Estimates, from a fitted model

# ML-estimated Debye temperature [kelvin]; ML-estimated formation enthalpy [eV/atom]
O2Ni, 472 -0.77
Pr4B2O9, 404 -3.50
F-43m GdScNi4, 324 -0.47
Ti0.98Al0.02, 414 -0.04
La2Nb3Ir12, 235 -0.53
TlTe2Ir2, 154 -0.10
Sb2Gd6Mn, 200 -0.71
LaPt3Ge, 229 -0.96
Ti4Pt2O (Fd-3m, no. 227), 316 -1.42
PrRhAl4Si2, 420 -0.66
CeRhGe2, 259 -0.87
CsIn0.02Ga0.98S3, 179 -1.03
Fd-3m Ni6CO6, 547 -1.16
NdMgMnPd, 214 -0.45
Nb0.29Ti0.71Se2, 227 -1.12
Er3Pt, 157 -0.77
Nb3Sn0.9Sb0.1, 234 -0.19
YMo2SiC (Cmcm, no. 63), 426 -0.52
Ge5Ir3Au2, 250 -0.24
SrFe1.66Ni0.34As2, 257 -0.64
Ir0.95Rh0.05, 411 0.02
LiSb1.03Cd0.97S4, 222 -0.67
Al0.06Mo0.94C2, 751 -0.04
TiInPt, 257 -0.70